YGa2 on Ge(110) was studied in ML-r2SCAN meta-GGA, where its interface energy E_int equals 0.34 J m-2.